Estimates from a network trained on simulations for materials that may not exist:

crystal	space group	system	method	remark	result
P2/c GdTaO4(001) on Pnna BiNbO4(010)	-	-	ML-r2SCAN+rVV10 with HSE06 band edges	4f levels left out	valence band offset (GdTaO₄ relative to BiNbO₄) -1.9 eV
largely disordered RuBa deposited on amorphous Al₂O₃, interfacial oxygen 4.5 nm⁻²	-	-	ML-r²SCAN	a learned potential made the glass; this method failed a lab check	effective work function 3.0 eV
junction between CdS₁₋ₓTeₓ (x = 0.25) and InAs₁₋ₓPₓ (x = 0.4375) grown on InP(110)	-	-	ML-HSE06 with spin–orbit coupling	this method failed a lab check	conduction band offset (InAs₀.₅₆₂₅P₀.₄₃₇₅ relative to CdS₀.₇₅Te₀.₂₅) 0.0 eV
Pb₂TiO₄(0001) surface	R3̄m	-	ML-r2SCAN+U	-	E_vac − E_VBM 4.8 eV
LaPtZn₂Ge	Imm2	-	ML-r²SCAN	-	Drude plasma energy ħΩ_p 4.7 eV
SiO(SeO₃)	Pna2₁	-	ML-r²SCAN	-	ΔH_f -1.8 eV atom⁻¹
Rb₈TiSi₃I₂₀Cl₄	P1̄	-	ML-r2SCAN+rVV10	-	predicted bandgap energy 1.2 eV
single-layer α-In₂Se₃ (tetrahedral In down)/Sn(101)	-	-	ML-r2SCAN+rVV10 with HSE06 band edges	this method failed a lab check	n-SBH 0.3 eV
amorphous Sb18Ge13S69	-	-	an ML model of a learned potential	-	mass density ρ_m 3.2 g/cm3
SrTl₂S₄	Fddd	native S interstitial	ML-r2SCAN+rVV10 with HSE06 band edges	further charges may be stable	charge-state transition level (+1/0) referenced to the VBM 0.7 eV
monolayer MoSSe (Se side down) on Ni(111)	-	-	ML-r2SCAN+rVV10	-	unrelaxed work of adhesion 1.2 J m⁻²
Pbcn Mo2C(010) on P212121 BeO2H2(101)	-	-	ML-r2SCAN+rVV10 with HSE06 band edges	this method failed a lab check	n-SBH 2.4 eV
Pt₂Ni₄Ag	C2/m	-	ML-r²SCAN	-	predicted bandgap energy 0.0 eV
amorphous Si42Ge32Nb26 oxynitride with 26% N	-	-	ML-r2SCAN with HSE06's shift	a learned potential made the glass; this method failed a lab check	predicted Tauc band gap 3.6 eV
glassy Ga₀.₄₃Si₀.₄Zn₀.₁₇O₁.₆₁₅	-	-	ML-r2SCAN+rVV10	a learned potential made the glass	E-modulus 79 GPa
Mn₂Pt	I4̄m2	-	ML-r²SCAN	-	G 71 GPa